junction between CdTe and Zn₀.₁₂₅Cd₀.₈₇₅Se₀.₂₅Te₀.₇₅, coherently strained to (001)-oriented CdTe; ML-HSE06+SOC (remark: this method failed a lab check); VBO (first layer − the second layer) 0.02 eV
HoCl2F in C2/c; ML-HSE06 hybrid DFT (remark: 4f levels left out); predicted band gap 6.29 eV
Fm-3m Pd(100) on F-43m LiZnN(100), fit 3; ML-r²SCAN+rVV10 (remark: this method failed a lab check); W_sep 2.62 J m-2
largely disordered AlMg/a-ZrO₂ interface, with 2 O/nm² at the interface; ML-r2SCAN meta-GGA (remark: a learned potential made the glass); work of separation W_sep without relaxation 3.17 J m-2
tetragonal K₃Ba₂SrGd₃H₁₈ in I4̄; ML-r2SCAN meta-GGA; K_0 31.8 GPa
Sr4Ru3O10 in Cmce; ML-r2SCAN meta-GGA; shear modulus G 65 GPa
BaHf(AsO4)2 in P-3, (0001) surface; ML-r2SCAN meta-GGA; surface energy γ 0.51 J m-2
amorphous Ga2Ti2O7 on GaAs; ML-r²SCAN with hybrid band edges, after melting in r²SCAN (remark: this method failed a lab check); ΔE_c (barrier for electrons) 0.91 eV
monoclinic Li₃PbSb₃Te₇ in C2/c, missing Li atom; ML-HSE06 hybrid DFT (remark: further charges may be stable); (+/0) CTL above the VBM 0.01 eV
Cd3SiO5 in P4/nmm, Cl on O's site, in the growth that favours it most; ML-r²SCAN with HSE06 band edges (remark: further charges may be stable); defect formation energy E^f for a mid-gap Fermi level -0.49 eV
trigonal TiTaN in P3m1, (0001) facet; ML-RPBE; CO adsorption energy (RPBE) -2.52 eV
amorphous AlHfTaON (20 at.% Al, 11.9 at.% Hf, 5.2 at.% Ta, 55.4 at.% O and 7.6 at.% N); ML-r²SCAN+rVV10 (remark: a learned potential made the glass); density 6.52 g/cm³
junction between Al₀.₅₆₂₅In₀.₄₃₇₅Sb and InP₀.₈₁₂₅As₀.₁₈₇₅, coherently strained to (110)-oriented AlAs₀.₅Sb₀.₅; ML-HSE06+SOC (remark: this method failed a lab check); VBO (first layer − the second layer) 1.12 eV
orthorhombic KYMnWO₆ in Pbcn; ML-r²SCAN+U (remark: without LO-TO splitting); maximum zone-center phonon frequency (no LO-TO splitting) 865 cm-1
orthorhombic Cr₂MoO₆ in Pbcn, neutral missing O atom, O-rich limit; ML-r²SCAN+U; defect formation energy 4.07 eV
monoclinic Zn₈FeHgTe₅Se₅ in Cm, (001) facet; ML-r²SCAN+rVV10; ionization energy 5.05 eV